Calculated results with some random noise added

formula, symmetry, case, functional, remark, result
wurtzite ZnO, -, (Vac_{O} + Vac_{O}) complex, approximate HSE06, -, E_b for (Vac_{O}–Vac_{O})[0] formed from Vac_{O}[0] + Vac_{O}[0] (energy cost of separating the pair) -0.03 eV
wurtzite AlN, -, (Ge_{Al} + Si_{Al}) complex, approximate HSE06, -, E_b for (Ge_{Al}–Si_{Al})[0] formed from Ge_{Al}[-] + Si_{Al}[+] (energy cost of separating the pair) 0.52 eV
diamond cubic Si, Fd-3m, Zn on Si's site next to interstitial Fe, approximate HSE06, -, E_b for E_F at the CBM (energy cost of separating the pair) 1.08 eV
4H-SiC, -, (Be_{Si} + Ti_{Si}) complex, approximate HSE06, -, E_b for E_F at the CBM (energy cost of separating the pair) 0.05 eV
HfSiO4, I41/amd, N on O's site next to a vacancy of O, approximate HSE06, -, E_b for (N_{O}–Vac_{O})[3-] formed from N_{O}[-] + Vac_{O}[2-] (energy cost of separating the pair) -0.15 eV
monoclinic ordered Hf0.5Zr0.5O2, "Pc, #7", "(Y_{Zr} + H_{i}) complex, ordered arrangement of the alloy atoms", approximate HSE06, -, E_b for (Y_{Zr}–H_{i})[2-] formed from Y_{Zr}[-] + H_{i}[-] (energy cost of separating the pair) 0.43 eV
ZB InP, -, (Mg_{In} + N_{P}) complex, approximate HSE06, -, E_b for neutral defects (energy cost of separating the pair) 0.47 eV
monoclinic HfO2, P21/c, La on Hf's site next to interstitial F, approximate HSE06, the host may rearrange around La_Hf–F_i(+1); a lower state of La_Hf–F_i(+1) may be missing; F_i(+1) can rearrange into a lower defect; F_i can rearrange into a lower defect, E_b for (La_{Hf}–F_{i})[+] formed from La_{Hf}[0] + F_{i}[+] (energy cost of separating the pair) 2.14 eV
hexagonal GaN, -, (Sc_{Ga} + Vac_{N}) complex, approximate HSE06, -, E_b for (Sc_{Ga}–Vac_{N})[3+] formed from Sc_{Ga}[0] + Vac_{N}[3+] (energy cost of separating the pair) -0.42 eV
low quartz (SiO2), -, (P_{Si} + H_{i}) complex, approximate HSE06, -, E_b for (P_{Si}–H_{i})[0] formed from P_{Si}[+] + H_{i}[-] (energy cost of separating the pair) 2.75 eV
2H-MoS2, P63/mmc, F on S's site next to interstitial H, approximate HSE06, -, E_b for E_F at the CBM (energy cost of separating the pair) 1.04 eV
cubic Y2O3, "Ia-3, #206", (Ca_{Y} + F_{O}) complex, approximate HSE06, a level of Ca_Y–F_O(-1) may be missing, E_b for (Ca_{Y}–F_{O})[-] formed from Ca_{Y}[-] + F_{O}[0] (energy cost of separating the pair) 0.22 eV